BiHfB4 (space group Immm)
functional: ML-r2SCAN meta-GGA
absorptive part of the interband relative permittivity at 0.5 eV: 36.2

I41md NbAs(001) on P42/mnm CoGa3(001)
functional: ML-r2SCAN+rVV10
junction contact potential: -0.37 eV

AlZr2Si3 (space group Amm2)
functional: ML-r2SCAN meta-GGA
remark: probably metallic, and in good metals electrons carry most of the heat
glass limit of κ_lat: 1.38 W m-1 K-1

Fr2AsPH2O2 (space group P-1)
functional: ML-r2SCAN+rVV10
hole effective mass along c: 3.9 m0